Machine-learning estimates, not calculations

formula  symmetry  case  functional  remark  result
4H-SiC  -  O_C-Zn_Si pair  ML-estimated HSE06  shallow levels aren't counted  location of ε(+1/0) above the valence band edge 0.04 eV
anatase TiO2  I41/amd  substitutional As on the O site as a nearest neighbour of Ni at a site normally held by Ti  ML-HSE06  shallow levels aren't counted  transition level above valence band (+3/+1) 2.53 eV